InₓGa₁₋ₓP (x = 0.75)/HgₓZn₁₋ₓSe (x = 0.0625), (001) orientation, at the in-plane lattice constant of GaAs / ML-HSE06 with spin–orbit coupling (remark: this method failed a lab check) / Ec(Hg₀.₀₆₂₅Zn₀.₉₃₇₅Se) - Ec(In₀.₇₅Ga₀.₂₅P) 0.08 eV
In0.375Al0.1875Ga0.4375Sb/MgSe on GaSb(001) / ML-HSE06 with spin–orbit coupling (remark: this method failed a lab check) / Ec(MgSe) - Ec(In₀.₃₇₅Al₀.₁₈₇₅Ga₀.₄₃₇₅Sb) 0.22 eV
InAs₁₋ₓPₓ (x = 0.75)/InₓGa₁₋ₓAs (x = 0.625), (110) orientation, at the in-plane lattice constant of AlSb / ML-HSE06 with spin–orbit coupling (remark: this method failed a lab check) / Ec(In₀.₆₂₅Ga₀.₃₇₅As) - Ec(InAs₀.₂₅P₀.₇₅) -0.31 eV
Si₀.₁₂₅Ge₀.₈₁₂₅Sn₀.₀₆₂₅/In₀.₅Ga₀.₅As₀.₈₇₅Sb₀.₁₂₅, (001) orientation, at the in-plane lattice constant of InP / ML-HSE06 with spin–orbit coupling (remark: this method failed a lab check) / Ec(In₀.₅Ga₀.₅As₀.₈₇₅Sb₀.₁₂₅) - Ec(Si₀.₁₂₅Ge₀.₈₁₂₅Sn₀.₀₆₂₅) -0.16 eV
AlAs₁₋ₓSbₓ (x = 0.5)/InₓGa₁₋ₓAs (x = 0.9375), (001) orientation, at the in-plane lattice constant of InP / ML-HSE06 with spin–orbit coupling (remark: this method failed a lab check) / Ec(In₀.₉₃₇₅Ga₀.₀₆₂₅As) - Ec(AlAs₀.₅Sb₀.₅) -1.06 eV
AlₓGa₁₋ₓSb (x = 0.875)/InₓGa₁₋ₓAs (x = 0.3125), (001) orientation, at the in-plane lattice constant of GaAs₀.₇₅P₀.₂₅ / ML-HSE06 with spin–orbit coupling (remark: this method failed a lab check) / Ec(In₀.₃₁₂₅Ga₀.₆₈₇₅As) - Ec(Al₀.₈₇₅Ga₀.₁₂₅Sb) -0.11 eV
In₀.₅₆₂₅Al₀.₂₅Ga₀.₁₈₇₅As/Al₀.₁₂₅Ga₀.₈₇₅As₀.₄₃₇₅Sb₀.₅₆₂₅, (001) orientation, at the in-plane lattice constant of In₀.₂₅Al₀.₇₅As / ML-HSE06 with spin–orbit coupling (remark: this method failed a lab check) / Ec(Al₀.₁₂₅Ga₀.₈₇₅As₀.₄₃₇₅Sb₀.₅₆₂₅) - Ec(In₀.₅₆₂₅Al₀.₂₅Ga₀.₁₈₇₅As) 0.47 eV
MgS₁₋ₓTeₓ (x = 0.25)/GaAs₁₋ₓPₓ (x = 0.4375), (001) orientation, at the in-plane lattice constant of GaAs / ML-HSE06 with spin–orbit coupling (remark: this method failed a lab check) / Ec(GaAs₀.₅₆₂₅P₀.₄₃₇₅) - Ec(MgS₀.₇₅Te₀.₂₅) -0.26 eV